Learned estimates of DFT results for known or invented materials (not calculations)

Task: estimate the ML-r²SCAN+rVV10 result for bilayer MnNb2Te4 (remark: this method failed a lab check).
Answer: separation energy per unit area 0.364 J m-2

Q: What does ML-r²SCAN+rVV10 give for CrBr3 in bilayer form (remark: this method failed a lab check)?
A: The separation energy per unit area is 0.202 J m-2.

Task: estimate the ML-r²SCAN+rVV10 result for bilayer P2SeO6 (remark: this method failed a lab check).
Answer: separation energy per unit area 0.266 J m-2

Q: What does ML-r²SCAN+rVV10 give for OsPdTe4 in bilayer form (remark: this method failed a lab check)?
A: The separation energy per unit area is 0.625 J m-2.